Compound & Theory & Remark & Electron barrier from the first layer into the second layer [eV] \\
\hline
Si0.78125Ge0.21875/Si0.34375Ge0.65625 on Ge(001) & ML-HSE06+SOC & this method failed a lab check & 0.42 \\
In$_{0.125}$Al$_{0.8125}$Ga$_{0.0625}$As$_{0.1875}$P$_{0.8125}$/Zn$_x$Cd$_{1-x}$S (x = 0.6875) heterojunction (substrate: GaAs(110)) & ML-HSE06+SOC & this method failed a lab check & -0.31 \\
InAs$_{1-x}$Sb$_x$ (x = 0.125)/In$_{0.375}$Al$_{0.625}$As$_{0.5625}$P$_{0.4375}$ heterojunction (substrate: In$_{0.0625}$Ga$_{0.9375}$Sb(001)) & ML-HSE06+SOC & this method failed a lab check & 0.83 \\
In0.75Al0.1875Ga0.0625As/Al0.875Ga0.125Sb on InP(001) & ML-HSE06+SOC & this method failed a lab check & 0.79 \\
GaAs0.625Sb0.375/In0.4375Al0.375Ga0.1875As0.75Sb0.25 on GaAs(110) & ML-HSE06+SOC & this method failed a lab check & -0.15 \\
In$_{0.125}$Al$_{0.3125}$Ga$_{0.5625}$As/In$_{0.875}$Ga$_{0.125}$As$_{0.875}$Sb$_{0.125}$ heterojunction (substrate: AlAs$_{0.375}$Sb$_{0.625}$(001)) & ML-HSE06+SOC & this method failed a lab check & -0.53 \\
In$_x$Al$_{1-x}$P (x = 0.5)/GaAs$_{1-x}$Sb$_x$ (x = 0.25) heterojunction (substrate: GaAs(110)) & ML-HSE06+SOC & this method failed a lab check & -0.05 \\
In0.5Al0.5P/GaAs on AlAs0.75P0.25(001) & ML-HSE06+SOC & this method failed a lab check & -0.08 \\
In$_x$Ga$_{1-x}$As (x = 0.5625)/AlP$_{1-x}$Sb$_x$ (x = 0.625) heterojunction (substrate: InP(001)) & ML-HSE06+SOC & this method failed a lab check & 0.77 \\
Al$_x$Ga$_{1-x}$As (x = 0.375)/Al$_x$Ga$_{1-x}$As (x = 0.1875) heterojunction (substrate: In$_{0.2}$Ga$_{0.8}$As(001)) & ML-HSE06+SOC & this method failed a lab check & -0.19 \\
Al0.125Ga0.875N/Mg0.25Cd0.25Zn0.5O on ZnO(10−10) & ML-HSE06+SOC & this method failed a lab check & -0.65 \\
Zn$_x$Cd$_{1-x}$Se (x = 0.4375)/In$_{0.4375}$Al$_{0.5625}$As$_{0.75}$P$_{0.25}$ heterojunction (substrate: InAs(110)) & ML-HSE06+SOC & this method failed a lab check & 0.29 \\
Hg$_x$Mg$_{1-x}$S (x = 0.1875)/AlAs$_{1-x}$Sb$_x$ (x = 0.125) heterojunction (substrate: Ge(110)) & ML-HSE06+SOC & this method failed a lab check & 0.32 \\
In$_x$Al$_{1-x}$As (x = 0.4375)/In$_x$Al$_{1-x}$Sb (x = 0.3125) heterojunction (substrate: In$_{0.5}$Al$_{0.5}$Sb(001)) & ML-HSE06+SOC & this method failed a lab check & 0.95 \\
Zn$_{0.625}$Mg$_{0.375}$S$_{0.125}$Se$_{0.875}$/AlAs$_{1-x}$P$_x$ (x = 0.375) heterojunction (substrate: In$_{0.6875}$Ga$_{0.3125}$P(001)) & ML-HSE06+SOC & this method failed a lab check & -0.14 \\
In$_{0.6875}$Al$_{0.1875}$Ga$_{0.125}$As/In$_x$Al$_{1-x}$P (x = 0.9375) heterojunction (substrate: GaAs(001)) & ML-HSE06+SOC & this method failed a lab check & 0.24 \\
Hg$_{0.0625}$Zn$_{0.0625}$Mg$_{0.875}$Te/Zn$_{0.0625}$Cd$_{0.5625}$Mg$_{0.375}$Te heterojunction (substrate: CdTe(001)) & ML-HSE06+SOC & this method failed a lab check & -0.40 \\
In$_x$Al$_{1-x}$As (x = 0.5)/In$_x$Al$_{1-x}$As (x = 0.25) heterojunction (substrate: GaP(001)) & ML-HSE06+SOC & this method failed a lab check & -0.06 \\
Al$_{0.875}$Ga$_{0.125}$As$_{0.5625}$P$_{0.4375}$/AlAs heterojunction (substrate: GaAs(110)) & ML-HSE06+SOC & this method failed a lab check & 0.05 \\
Zn0.5625Cd0.4375S0.3125Se0.6875/ZnSe on GaAs(110) & ML-HSE06+SOC & this method failed a lab check & 0.36 \\
In$_{0.125}$Ga$_{0.875}$As$_{0.9375}$P$_{0.0625}$/AlAs heterojunction (substrate: GaP(001)) & ML-HSE06+SOC & this method failed a lab check & -0.31 \\
In$_x$Ga$_{1-x}$P (x = 0.75)/In$_{0.6875}$Al$_{0.3125}$As$_{0.1875}$P$_{0.8125}$ heterojunction (substrate: AlAs(001)) & ML-HSE06+SOC & this method failed a lab check & 0.27 \\
Zn$_x$Cd$_{1-x}$Se (x = 0.875)/Cd$_x$Mg$_{1-x}$Se (x = 0.6875) heterojunction (substrate: GaAs(001)) & ML-HSE06+SOC & this method failed a lab check & -0.36 \\
Zn$_x$Cd$_{1-x}$Te (x = 0.5)/CdSe$_{1-x}$Te$_x$ (x = 0.875) heterojunction (substrate: CdTe(110)) & ML-HSE06+SOC & this method failed a lab check & -0.22 \\